Rough figures, taken from calculations and perturbed at random

approximate HSE06 predicts that the interstitial Ge atom in charge state +4 in ZnO (wurtzite) (remark: In r2SCAN a form with the displaced host atom further from the guest, or the host further rearranged, lies up to 0.5 eV below the lowest compact form) has a migration energy (within the (0 0 1) plane) of 1.54 eV.
approximate HSE06 predicts that Mo interstitial [+1] in SiC (space group F-43m) (3C, unpaired electrons: 1) has a long-range migration barrier (in all three dimensions) of 2.44 eV.
approximate HSE06 gives Ag on interstitial sites, q = +1 in germanium a migration enthalpy (in all three dimensions) of 0.09 eV.
approximate HSE06 gives interstitial W atoms with charge 0 in SiGe, ordered as zinc blende (the real alloy is random) (remark: At the highest saddle the closed shell isn't the lowest electronic state; If the spin changes on the way, to 2 unpaired electrons, the barrier in r2SCAN could be as low as 2.16 eV; If the spin changes on the way, to 2 unpaired electrons, the barrier in HSE06 could be as low as 2.18 eV; If the spin changes on the way, to 4 unpaired electrons, the barrier in r2SCAN in the smaller cell could be as low as 2.20 eV) a long-range migration barrier (in all three dimensions) of 2.41 eV.
approximate HSE06 gives diffusing Ag interstitials in charge state +2 in Al2O3 (corundum, unpaired electrons: 1) a migration barrier (in all three dimensions) of 1.91 eV.
approximate r2SCAN gives Pd(i)^+2 in Ga2O3 (space group C2/m) (β-phase) a migration barrier (along [0 1 0]) of 1.52 eV.
approximate HSE06 gives interstitial Hf atoms with charge +2 in rock-salt MgO (unpaired electrons: 2) (remark: If the spin changes on the way, to 0 unpaired electrons, the barrier in r2SCAN could be as low as 0.82 eV; If the spin changes on the way, to 0 unpaired electrons, the barrier in HSE06 could be as low as 0.78 eV) a migration energy (in all three dimensions) of 1.93 eV.
approximate r2SCAN gives H interstitial in Rh (fcc) an energy barrier for diffusion (excluding formation) (in all three dimensions) of 0.28 eV.
approximate HSE06 predicts that C_int [+4] in Y3Al5O12 (garnet) has a migration enthalpy (in all three dimensions) of 2.38 eV.
approximate r2SCAN gives the La_Zr-V_Zr pair in charge state -5 in ZrO2 (space group P42/nmc) (tetragonal) (remark: r2SCAN's barrier changed by -3.96 eV from the smaller supercell to the larger, so it may not be converged in the cell's size; With this defect the whole of the smaller supercell can distort from the tetragonal structure, and fall in r2SCAN by 1.0 eV; The lowest form's or the saddle's largest moves, in the smaller cell and then in HSE06, add up to over 0.8 Å, so HSE06's value is less sure) a hopping barrier for long-range diffusion (in all three dimensions) of 3.37 eV.
approximate r2SCAN predicts that mobile interstitial Ru in charge state +2 in anatase TiO2 has a migration barrier (in all three dimensions) of 1.88 eV.
approximate r2SCAN gives F substituting O and migrating via a O vacancy, q = +3 in LaAlO3 (rhombohedral) (remark: The guest and the vacancy have formal charges of one sign, so they may repel, and be kept together only by the definition) a hopping barrier for long-range diffusion (in all three dimensions) of 0.77 eV.